Compound	Space group	System	Functional	Remark	Result
PdGa$_{2}$	Cmcm	-	ML-DFT (r2SCAN)	-	formation energy -0.45 eV per atom
Cu2BPtRhS6	Imma	-	ML-DFT (r2SCAN)	-	formation energy -0.48 eV per atom
amorphous Sc$_{2}$O$_{3}$-doped SiO$_{2}$ (19 mol% Sc$_{2}$O$_{3}$)	-	-	ML-DFT (r2SCAN)	a learned potential made the glass	formation energy -3.12 eV/atom
AlSb/In$_{0.3125}$Al$_{0.6875}$As$_{0.875}$P$_{0.125}$ heterojunction on InP(110)	-	-	ML-HSE06 + spin-orbit coupling	this method failed a lab check	hole barrier from the first layer into the second 0.83 eV
Cr$_{4}$As$_{2}$O$_{9}$	Pbam	-	ML-DFT (r2SCAN)	-	electronic permittivity 4.83
strontium oxide (SrO)	Pbcm	Co-for-Sr substitution (Co$_\text{Sr}$)	ML-r2SCAN+rVV10 with HSE06 band edges	further charges may be stable	transition level above valence band (0/-1) 3.35 eV
NaNi$_{2}$CoO$_{4}$	P2$_{1}$/m	-	ML-r2SCAN+U	-	electron effective mass 1.84 electron masses
a-Si$_{0.78}$Al$_{0.22}$O$_{1.49}$N$_{0.26}$	-	-	ML-r2SCAN+rVV10	a learned potential made the glass	density 2.49 g/cm³
NaBa$_{4}$Al$_{2}$B$_{8}$O$_{18}$Br$_{3}$(100) slab	P4$_{2}$nm	-	ML-DFT (r2SCAN)	-	ionization energy 5.82 eV
RbNbIn$_{5}$As$_{3}$S$_{8}$	P6$_{3}$mc	-	ML-hybrid DFT (HSE06)	-	electronic permittivity 7.04
Na2MgTe2	Ibam	-	ML-DFT (r2SCAN)	-	predicted band gap 2.82 eV
amorphous Fe68P18Si12Ni2	-	-	ML-DFT (r2SCAN)	a learned potential made the glass	density 6.82 g/cm³
Na$_{2}$GeTeO$_{6}$	R3	-	ML-DFT (r2SCAN)	-	electronic permittivity by r2SCAN 3.06
GaAl$_{3}$N$_{4}$	Pm	Si-for-Ga substitution (Si$_\text{Ga}$)	ML-hybrid DFT (HSE06)	further charges may be stable	transition level above valence band (+1/0) 4.92 eV
Ba$_{3}$Ga$_{9}$Ir$_{6}$Ru$_{2}$	Im-3m	-	ML-r2SCAN+rVV10	-	formation energy -0.42 eV per atom
potassium triniobate (KNb$_{3}$O$_{8}$)	P2$_{1}$/c	-	ML-DFT (r2SCAN)	without LO-TO splitting	highest zone-center phonon 937 cm⁻¹
Zn8CoNi8Pt7	P6mm	-	ML-DFT (r2SCAN)	-	predicted band gap 0.00 eV
YIn2AlS6	C2/c	-	ML-hybrid DFT (HSE06)	-	predicted band gap 2.75 eV
C13H11ClN2OPt	P-1	(101) surface, from the bulk band edges	ML-hybrid DFT (HSE06)	-	ionization energy 6.15 eV
strontium tellurite (SrTeO$_{3}$)	P2$_{1}$	-	ML-DFT (r2SCAN)	-	static dielectric constant 10.0
Ca$_{2}$RhZn$_{3}$(11-20) slab	R-3m	-	ML-DFT (r2SCAN)	-	surface energy 0.99 J/m²
Mg$_{4}$As$_{2}$O$_{9}$	P-3c1	neutral vacant As site (Va$_\text{As}$), under arsenic-rich conditions	ML-DFT (r2SCAN)	-	formation energy 10.67 eV
InSb$_{2}$O$_{6}$(210) slab	P4$_{2}$/mnm	-	ML-r2SCAN+rVV10	-	work function 4.99 eV
magnesium antimonate (MgSb$_{2}$O$_{6}$)	P4$_{2}$/mnm	H-for-O substitution (H$_\text{O}$)	ML-hybrid DFT (HSE06)	further charges may be stable	transition level above valence band (+1/0) 3.05 eV
Ca$_{12}$Hf$_{3}$Zr$_{2}$C$_{4}$N$_{20}$	P-1	-	ML-r2SCANh	-	static dielectric constant 24.0
BaF2	Fm-3m	(331) surface, from the bulk band edges	ML-DFT (r2SCAN)	-	ionization energy 7.43 eV
CoRhAs	P4/nmm	Co and Rh on each other's sites, charge: 0	ML-DFT (r2SCAN)	-	energy to exchange two nearby atoms 0.49 eV
Ba6Sc6H18Pt4Rh3	Pmm2	-	ML-DFT (r2SCAN)	without LO-TO splitting	highest zone-center phonon 1640 cm⁻¹
2L-CdB$_{2}$O$_{6}$	-	-	ML-r2SCAN+rVV10	this method failed a lab check	work of separation 0.404 J/m²
Rb$_{2}$GaAlO$_{4}$	I-4	T/K = 300	ML-DFT (r2SCAN)	-	isotopically pure lattice thermal conductivity 2.15 W/(m K)
a-Al$_{2}$O$_{3}$-SiO$_{2}$-Na$_{2}$O (23 mol% SiO$_{2}$ and 10.6 mol% Na$_{2}$O, balance Al$_{2}$O$_{3}$)	-	-	ML-r2SCAN+rVV10	a learned potential made the glass	formation energy -3.11 eV/atom
Ra2P2S6	P21/c	-	ML-r2SCAN+rVV10	-	hole mass 2.23 m_e